At the ML-r²SCAN+rVV10 with HSE06 band edges level, manganese dioxide (100) with a palladium monotelluride (101̄0) overlayer (remark: this method failed a lab check) shows a Schottky barrier to the valence band of 1.45 eV.
At the ML-r²SCAN with spin–orbit coupling level, H8 N2 O3 Si7 in Pnma shows a valence-band spin splitting Δv of 0.00 meV.
According to ML-DFT-r2SCAN, Ti2RuIr2GeSi in I212121 has a density-of-states mass of conduction electrons of 0.68 m₀.
According to ML-r²SCAN+rVV10 shifted to the HSE06 gap, zirconium chloride in P2/c has an estimated blueshift of the absorption onset from the bandgap of 0.101 eV.